A machine-learned model estimated all of the following values to approximate the stated functional; they are not calculations or measurements. Some random noise has been added.

What does surrogate r2SCAN meta-GGA give for the bulk-to-interface transfer energy (dopant energy at the best interface site minus that in the semiconductor) of Y$_{2}$Au on silicon(110) with one B atom in place of a host Si atom at the interface (remark: an idealized interface)? -1.0 eV.
When a vacancy of Ga next to Cr on Ga's site in zinc-blende GaAs (F-43m) is treated with surrogate HSE06 hybrid DFT, the binding energy E_b (neutral pair from neutral constituents, positive means attraction) is 0.38 eV.
Density functional theory with surrogate HSE06 hybrid DFT puts the pair binding energy for neutral defects (energy cost of separating the pair) for the complex formed by a substitutional Y atom and a substitutional Zr atom in α-Ge at 2.2 eV.
Property: association energy (neutral pair from neutral constituents, energy cost of separating the pair); system: the nitrogen–nitrogen complex (N_{S}–N_{S}) in 2H-WS2 (P6_3/mmc, hexagonal); surrogate HSE06 hybrid DFT value: 0.7 eV.
For a single Fe interstitial sitting between the tungsten disilicide film and the silicon(001) surface (remark: an idealized interface), surrogate r2SCAN meta-GGA gives the segregation energy (negative when the best interface site is more stable than a site inside the semiconductor) as -2.1 eV.
Evaluating the relaxed interfacial work of separation for antimony(0001) on strontium orthotitanate (001) with a sheet density of 1.3e15 S atoms per cm² where the two meet (remark: this method failed a lab check: a work of adhesion's change between two substrates) with surrogate r2SCAN+rVV10 gives 0.32 J m-2.
Going by surrogate r2SCAN+rVV10, the separation energy per unit area (after relaxation, impurity kept on the side that minimizes the energy) for sodium(110) on rock salt-type tantalum nitride (001) with a sheet density of 8.7e14 O atoms per cm² between them (remark: this method has passed no lab check, and failed one on pairs that react) should be 3.06 J m-2.
The table lists the surrogate HSE06 hybrid DFT association energy (neutral pair from neutral constituents, energy cost of separating the pair) for a Zr–Ba defect pair (Zr(Ti)–Ba(Ti)) in rutile (titanium dioxide) as 0.2 eV.
With exchange and correlation described by surrogate r2SCAN+rVV10, the work of separation (relaxed, with the impurity staying on whichever surface gives the lower energy) for B-ended titanium diboride (0001) coated with copper(001), with N at a coverage of 0.58 ML at the boundary (remark: this method has passed no lab check, and failed one on pairs that react) is 3.12 J m-2.
This section concerns one N atom in place of a host Ge atom at the junction of niobium disilicide (CrSi2 type) and germanium(110) (remark: an idealized interface), whose interfacial segregation energy in surrogate r2SCAN meta-GGA is -2.6 eV.
The predicted binding energy (neutral defects, energy released on pairing) for a Ru$_\text{i}$-Re$_\text{Si}$ pair in zinc-blende SiGe (an ordered alloy), using surrogate HSE06 hybrid DFT, is 1.6 eV.
For the relaxed separation work (lower of the values for leaving the impurity on the film or on the substrate) of iridium(111) in contact with sodium oxide (111) across an interface containing C at a dose of 7.7e14 cm^-2 (remark: not checked against measurements), surrogate r2SCAN meta-GGA yields 0.6 J m-2.
The surrogate HSE06 hybrid DFT value of the binding energy of the complex (positive = bound) for neutral defects for F at the Si position complexed with interstitial N (F_Si–Nᵢ) in zinc-blende SiGe (atomically ordered alloy) is 2.8 eV.
For the work of separation (relaxed separated slabs minus the joined interface, per unit area, with the impurity on its preferred side) of tellurium dioxide (101) coated with titanium(0001), with 7.0 Cl atoms per square nanometre at the boundary (remark: this method failed a lab check: a work of adhesion's change between two substrates), surrogate r2SCAN+rVV10 yields about 3.1 J m-2.
Next is cadmium incorporated on the germanium sublattice next to bromine incorporated on the germanium sublattice (Cd_Ge–Br_Ge) in zinc blende Si0.5Ge0.5 (ordered alloy structure), where surrogate HSE06 hybrid DFT puts the E_b (neutral defects, isolated defects minus complex) at 1.7 eV.
Within the surrogate HSE06 hybrid DFT approximation, the binding energy (positive if they attract) (between neutral defects) for Fe in an interstitial position complexed with O in an interstitial position (Fe(i)–O(i)) in wurtzite GaN takes the value 2.8 eV.
The surrogate r2SCAN+rVV10 data give the relaxed separation work (lower of the values for leaving the impurity on the film or on the substrate) for gold(001) on iridium oxide (100) with Ti at a coverage of 0.80 ML trapped beneath the film (remark: this method has passed no lab check, and failed one on pairs that react) as about 1.7 J m-2.
Applied to a substitutional As atom sitting between the tantalum carbide film and the silicon(001) surface (remark: an idealized interface), surrogate r2SCAN meta-GGA gives the segregation energy (minimum dopant energy over interface sites minus its energy within the semiconductor) as -0.53 eV.
